Machine-learning estimates, not calculations

Calculations on S on O's site next to Ti on Hf's site in HfO2 (Pca21) with surrogate HSE06 yield a binding energy (positive if they attract) (S_O(0) + Ti_Hf(-2) → S_O–Ti_Hf(-2)) of 0.65 eV.